Machine-learning estimates, not calculations

surrogate HSE06 hybrid DFT predicts that the O-B pair (Oᵢ–B_{Hf}) in o-HfO₂ (#29) (remark: shallow levels aren't counted) has a (+1/0) thermodynamic transition level below the conduction band edge of 4.66 eV.

estimated HSE06 hybrid DFT gives La on In's site next to a vacancy of O in bixbyite In2O3 (Ia-3) a binding energy for La_{In} (q = 0) + V_{O} (q = +2) ⇌ (La_{In}–V_{O}) (q = +2) (positive = bound) of 0.1 eV.

ML-HSE06 hybrid DFT predicts that the Cr-Al pair (Crᵢ–Al_{Si}) in zinc-blende SiGe (#216) (compositionally ordered alloy) has a binding energy for Fermi energy at the conduction band edge (positive = bound) of 0.25 eV.

surrogate HSE06 hybrid DFT gives the O-Lu pair (Oᵢ–Lu_{Mo}) in molybdenite (MoS₂) (#194) a binding energy for neutral defects (positive = bound) of 0.39 eV.

surrogate HSE06 hybrid DFT gives the O-Ba pair (O_{Si}–Ba_{C}) in beta-SiC a binding energy for Fermi energy at the conduction band edge (positive = bound) of 3.66 eV.

ML-HSE06 hybrid DFT gives Se on P's site next to Sr on In's site in zinc-blende InP (F-43m) a binding energy for Fermi energy at mid-gap (positive = bound) of 0.54 eV.

estimated HSE06 hybrid DFT predicts that a vacancy of Ga next to interstitial Cr in InGaZnO4 (P2/m) (an ordered alloy) has a binding energy for V_{Ga} (q = -1) + Crᵢ (q = +2) ⇌ (V_{Ga}–Crᵢ) (q = +1) (positive = bound) of 5.18 eV.

ML-HSE06 hybrid DFT gives Fe on Hf's site next to Mg on Zr's site in HfZrO4 (Pc) (an ordered alloy) a binding energy for Fe_{Hf} (q = -1) + Mg_{Zr} (q = 0) ⇌ (Fe_{Hf}–Mg_{Zr}) (q = -1) (positive = bound) of 0.71 eV.